Values estimated by a neural network for real and hypothetical materials (not simulated directly):

[ML-r²SCAN+rVV10] rhombohedral AlSnV₃S₈ [R3m]: bulk over shear modulus = 1.64
[ML-DFT-r2SCAN] tetragonal PbAs₂MoO₈ [I4₁]: magnetic moment = 0.000 μB per atom
[ML-DFT-r2SCAN] tetragonal Ca₄SnAs [P4/mmm]: absorption of a small sphere in water (700 to 1350 nm) = 2.36 μm²/μm³
[ML-DFT-r2SCAN] tetragonal La₁₄MoO₂₄ [I4/m]: distance to the next conduction band = 0.07 eV
[ML-DFT-r2SCAN] hexagonal ThRu₆Ga₆ [P6/mmm]: states at Fermi level = 0.63 per eV per atom
[ML-DFT-r2SCAN] hexagonal HfNb₄O₈ [P6₃/mmc]: volume = 12.3 Å³ per atom
[ML-DFT-r2SCAN] monoclinic Nb₂ScPt₆ [C2/m]: density = 16.1 g/cm³
[ML-r²SCAN+U] tetragonal Li₃GdMnCl₇ [I4/mmm]: elastic constant (C12) = 20 GPa